* ZrNi3 on β-Ga2O3(100): ML-r2SCAN with HSE06 band edges (remark: this method failed a lab check) barrier height Φ$_{Bn}$ 0.2 eV
* amorphous germanium-tellurium-selenium (24 at.% Ge, 7 at.% Te and 69 at.% Se): an ML model of a learned potential mass density (ρ) 4.1 g/cm3